Output of a DFT surrogate (not first-principles results).

At the ML-r²SCAN level, intermetallic SrIr$_2$Ga$_3$ (space group No. 191) shows a √⟨v_F²⟩ of 5.25 ×10⁵ m/s.
At the ML-r²SCAN+U and HSE06 level, Ti$_2$Nb$_4$O$_9$ (titanium niobium oxide) (space group No. 165) shows a normal-incidence reflectivity from ε$_∞$ of 0.266.
At the ML-HSE06 level, BiB2RuS2O5 (space group P-1) shows an electronic polarizability α$_e$ of 22.3 Å³ per formula unit.
At the ML-r²SCAN level, RbTlSe$_2$ (rubidium thallium selenide) (space group No. 15) shows an estimated E$_g$ (direct) of 1.42 eV.